ML estimates for materials that may not exist

We ran ML-r²SCAN+rVV10 on the Ag(001)/CaZrO3(001) interface (remark: this method failed a lab check) and found that its work of separation is 0.84 J/m².
When Os(0001) on B2O3(01−11) (trigonal boria structure) is calculated with ML-r²SCAN+rVV10 (remark: this method failed a lab check), the work of separation is 0.54 J/m².
When Fe(110) on LiF(110) (rock salt structure) is calculated with ML-r²SCAN+rVV10 (remark: this method failed a lab check), the work of separation is 0.72 J/m².
We ran ML-r²SCAN+rVV10 on the CuPd(110)/IrO2(110) interface (remark: this method failed a lab check) and found that its work of separation is 2.25 J/m².
When Li(110) on W5Si3(101) (W5Si3 structure) is calculated with ML-r²SCAN+rVV10 (remark: this method failed a lab check), the work of separation is 2.39 J/m².
We ran ML-r²SCAN+rVV10 on the Sn(100)/RuB2(110) interface (remark: this method failed a lab check) and found that its work of separation is 1.85 J/m².
We ran ML-r²SCAN+rVV10 on the Ag(001)/ZrO2-ended BaZrO3(001) interface (remark: this method failed a lab check) and found that its work of separation is 0.88 J/m².
When the Cu3Au(111)/tetragonal zirconia-structured ZrO2(001) interface is calculated with ML-r²SCAN+rVV10 (remark: this method failed a lab check), the work of separation is 0.81 J/m².
We ran ML-r²SCAN+rVV10 on In(101) on NiSi(210) (MnP structure) (remark: this method failed a lab check) and found that its work of separation is 1.82 J/m².
When the Li(110)/SnO2(101) interface is calculated with ML-r²SCAN+rVV10 (remark: this method failed a lab check), the work of separation is 3.31 J/m².
We ran ML-r²SCAN+rVV10 on La(111) on Y2SiO5(−111) (X2 oxyorthosilicate structure) (remark: this method failed a lab check) and found that its work of separation is 1.38 J/m².
When Pb(001) on Li2O(111) (antifluorite structure) is calculated with ML-r²SCAN+rVV10 (remark: this method failed a lab check), the work of separation is 0.33 J/m².
We ran ML-r²SCAN+rVV10 on Pb(001) on CeO2(111) (fluorite structure) (remark: this method failed a lab check) and found that its work of separation is 0.60 J/m².
We ran ML-r²SCAN+rVV10 on the CuPd(110)/V2C(110) interface (remark: this method failed a lab check) and found that its work of separation is 3.91 J/m².
When Co(0001) on TaSi2(0001) (C40 structure) is calculated with ML-r²SCAN+rVV10 (remark: this method failed a lab check), the work of separation is 4.69 J/m².
We ran ML-r²SCAN+rVV10 on Al3Sc(111) on V-ended SrVO3(001) (cubic perovskite structure) (remark: this method failed a lab check) and found that its work of separation is 2.11 J/m².